Surrogate-model predictions

compound, theory, remark, work of separation [J/m²]
hexagonal PtSn (10-11) grown on rhombohedral Bi₂Te₂Se (0001), ML-estimated r2SCAN+rVV10, this method failed a lab check: work of separation, 0.97
tetragonal Bi₂O₂Se (101) grown on thortveitite-type In₂Si₂O₇ (110), ML-estimated r2SCAN+rVV10, -, 0.64
cubic ZrB₁₂ (100) grown on C15 ZrW₂ (110), ML-estimated r2SCAN+rVV10, -, 5.62
P63/mmc Be(0001) on P213 RhSi(100), ML-estimated r2SCAN+rVV10, -, 2.61
P42/mnm CrO2(101) on P63/mmc ZrNi3(0001), ML-estimated r2SCAN+rVV10, -, 3.11
CuAu(101) on La2SiO5(100) (X1 oxyorthosilicate structure), ML-estimated r2SCAN+rVV10, this method failed a lab check: a work of adhesion's change between two substrates, 0.92
cuprite Cu₂O (110) grown on cubic CdSe (100), ML-estimated r2SCAN+rVV10, -, 1.44
TiSi₂ (010) [Cmcm] grown on tetragonal Ir₃Si (101), ML-estimated r2SCAN+rVV10, -, 4.92
orthorhombic TiSi (110) grown on cubic SnF₃ (110), ML-estimated r2SCAN+rVV10, this method failed a lab check: work of separation, 1.52
Fd-3m NdPt2(111) on Fm-3m Li3Sb(111), ML-estimated r2SCAN+rVV10, this method failed a lab check: work of separation, 1.78
orthorhombic Cu₂SnTe₃ (121) grown on tetragonal FePt (101), ML-estimated r2SCAN+rVV10, -, 1.95
Pm-3m Cu3Au(100) on Pnnm CrB4(101), ML-estimated r2SCAN+rVV10, -, 3.5
orthorhombic BaTiO₃ (100) grown on orthorhombic K₂PtS₂ (011), ML-estimated r2SCAN+rVV10, -, 0.63
Mg (0001)/TaN-terminated Ta₂N (−12−11), ML-estimated r2SCAN+rVV10, "this method has passed no lab check, and failed one on pairs that react", 2.54
cubic Ba₃SnO (100) grown on orthorhombic TiSi (001), ML-estimated r2SCAN+rVV10, -, 1.49
tetragonal BaSrTi₂O₆ (100) [perovskite (110)] grown on ilmenite-type CaSnO₃ (10-14), ML-estimated r2SCAN+rVV10, -, 1.66